monoclinic Sr2La3NpN6 in C2/m, (110) facet
functional: ML-r2SCAN
ionization potential: 2.13 eV

tetragonal CrRh6Te2 in I4mm
functional: ML-r2SCAN
plasma frequency: 3.10 eV

Co(0001) on Ga-ended Ti2GaC(0001) (211 MAX structure)
functional: ML-r2SCAN+rVV10
remark: this method failed a lab check
work of separation: 3.69 J/m²

monoclinic ordered ZnIn2.5Ga1.5Cu3Sb7Se in P21, Cu_In center
functional: ML-HSE06
remark: further charges may be stable
transition level above valence band (0/-1): 0.01 eV

BeGeN2 in P-4m2, (111) surface
functional: ML-r2SCAN
ionization potential: 5.94 eV

Fe(100) contact on Nd2O3(0001)
functional: ML-r2SCAN+rVV10 with HSE06 band edges
remark: this method failed a lab check; 4f levels left out
electron barrier: 1.50 eV

Cs(110) contact on CdO(100)
functional: ML-r2SCAN+rVV10 with HSE06 band edges
remark: this method failed a lab check
electron barrier: -0.97 eV

rhombohedral Sc4AlNiIr2 in R-3m
functional: ML-r2SCAN
predicted band gap: 0.00 eV

orthorhombic CaGaO(BO3) in Ccc2, Be_B center
functional: ML-r2SCAN with HSE06 band edges
remark: further charges may be stable
transition level above valence band (+1/0): 1.45 eV

monoclinic Ga2HfO5 in P2/m, 300 K
functional: ML-r2SCAN
isotopically pure lattice thermal conductivity: 7.4 W/(m K)

cubic Hg2TcF6 in Fm-3m
functional: ML-r2SCAN+rVV10
mean electron effective mass: 0.56 electron masses

I4/mmm NbGa3(112) on R-3m Ba3V2O8(0001)
functional: ML-r2SCAN+rVV10 with HSE06 band edges
remark: this method failed a lab check
electron barrier: 1.10 eV

solid solution of lanthanum in molybdenum at a temperature of 450 K
functional: ML-r2SCAN
free energy of segregation to grain boundaries: -2.15 eV

triclinic Ti20Ga19 in P1, (110) facet
functional: ML-RPBE
adsorption energy of O by RPBE: -2.55 eV

monolayer α-In2Se3 (tetrahedral In down)/Td-MoTe2
functional: ML-r2SCAN+rVV10 with HSE06 band edges
remark: this method failed a lab check
electron barrier: 0.81 eV

Ba2InUS6 in Pmn21
functional: ML-r2SCAN
remark: without LO-TO splitting
highest zone-center phonon frequency: 377 cm⁻¹